Estimates, from a fitted model

Columns: ML-estimated bandgap [eV]; ML-estimated melting point [kelvin]; ML-estimated highest optical phonon frequency [cm⁻¹]
MgZn$_{0.4}$Hg$_{0.6}$Si$_{2}$N$_{4}$ 3.45 1777 980
LiCd2AlS4 3.49 1409 450
GaP$_{0.92}$Sb$_{0.08}$ 2.01 1503 380
Cu2ZnSn0.3Si0.7O4 2.11 1358 920
Ba2DySbSe6 1.46 1381 240
Al0.7In0.3N 3.69 2210 770
SbSeCl (Pnma) 1.97 658 260
K0.1Na0.9F 10.74 1143 300